Machine-learning estimates for known or invented materials (not simulated directly)

Formula  Functional  Remark  Work of separation [J/m²]
Sn-terminated CaSnO$_{3}$(010) (orthorhombic perovskite type)/Ir(001) interface  ML-r2SCAN+rVV10  this method failed a lab check  2.41
Pt3Sn(111) on YF3(001) (β-YF3 structure)  ML-r2SCAN+rVV10  this method failed a lab check  0.65
Ti-terminated Ti$_{3}$AlC$_{2}$(0001) (312 MAX type)/Sr(111) interface  ML-r2SCAN+rVV10  this method failed a lab check  1.90
Sc$_{2}$Si$_{2}$O$_{7}$(110) (thortveitite type)/Ir(001) interface  ML-r2SCAN+rVV10  this method failed a lab check  1.25
ZrSi$_{2}$(001) (C49 type)/Ru(0001) interface  ML-r2SCAN+rVV10  this method failed a lab check  4.46
In$_{2}$O$_{3}$(01$\bar{1}$2) (corundum structure)/Rh(001) interface  ML-r2SCAN+rVV10  this method failed a lab check  2.25
Cu(111) on Pt2Si(100) (ThH2 structure)  ML-r2SCAN+rVV10  this method failed a lab check  3.18
TiSi(001) (FeB type)/Cd(0001) interface  ML-r2SCAN+rVV10  this method failed a lab check  1.47
CdF$_{2}$(111) (fluorite type)/AgMg(110) interface  ML-r2SCAN+rVV10  this method failed a lab check  1.23
C(001) (diamond structure)/W(110) interface  ML-r2SCAN+rVV10  this method failed a lab check  4.58
Si-terminated Mo$_{5}$Si$_{3}$(110) (W5Si3 type)/Au(001) interface  ML-r2SCAN+rVV10  this method failed a lab check  2.55
HfN(001) (rock salt type)/Pd(001) interface  ML-r2SCAN+rVV10  this method failed a lab check  4.09
ReO$_{3}$(110) (rhenium trioxide type)/W(110) interface  ML-r2SCAN+rVV10  this method failed a lab check  2.78
B-terminated TiB$_{2}$(0001) (aluminium diboride type)/NiAl(110) interface  ML-r2SCAN+rVV10  this method failed a lab check  4.04
ZrN(001) (rock salt type)/CoAl(110) interface  ML-r2SCAN+rVV10  this method failed a lab check  2.66
Au(111) on Mg-ended KMgF3(001) (cubic perovskite structure)  ML-r2SCAN+rVV10  this method failed a lab check  0.48